| crystal | space group | functional | remark | predicted E$_{gap}$ [eV] |
|---|---|---|---|---|
| trigonal Hf$_3$ZrC$_2$Se$_2$ | P3m1 | ML-r²SCAN | - | 0.00 |
| orthorhombic Nd$_3$S$_4$ | Pnma | ML-HSE | 4f levels left out | 0.00 |